Surrogate-model predictions

C2/m CuAl(001) on Cmcm ZrGe2(010) by ML-predicted r2SCAN+rVV10 -> work of separation W_sep 2.75 J m-2
Pb(001) on TiO2(100) (rutile structure) by ML-predicted r2SCAN+rVV10 (remark: this method failed a lab check: a work of adhesion's change between two substrates) -> work of separation W_sep 0.44 J m-2
TmIn3(100) [Pm-3m]/Na(100) [Im-3m] interface by ML-predicted r2SCAN+rVV10 -> work of separation W_sep 1.08 J m-2
MoB2(10-14) [R-3m]/ZrTe(10-10) [P-6m2] interface by ML-predicted r2SCAN+rVV10 -> work of separation W_sep 1.04 J m-2
P42/mnm MoO2(101) on Cmcm NiB(010) by ML-predicted r2SCAN+rVV10 -> work of separation W_sep 1.79 J m-2
C2/m NbTe2(20-1) on P21/c MoO2(10-1) by ML-predicted r2SCAN+rVV10 -> work of separation W_sep 0.36 J m-2
LuPd(100) [Pm-3m]/Sm2O2S(0001) [P-3m1] interface by ML-predicted r2SCAN+rVV10 (remark: this method failed a lab check: work of separation) -> work of separation W_sep 2.13 J m-2
Cmcm LaRh(010) on Pm-3m TiRe(110) by ML-predicted r2SCAN+rVV10 -> work of separation W_sep 2.83 J m-2